Machine-learning estimates, not calculations

compound  method  remark  work of separation per unit area [J/m2]
LiPd(0001)/SrCO3(100) interface  estimated r2SCAN+rVV10  this method failed a lab check: work of separation  0.92